Q: What does ML-DFT (PBEsol) give for rhombohedral Zr21W6C25(01-12) surface (R-3m)?
A: The work function is 3.74 eV.

Q: What does ML-DFT (r2SCAN) give for orthorhombic Co2MgB2(010) surface (Fddd)?
A: The work function is 4.61 eV.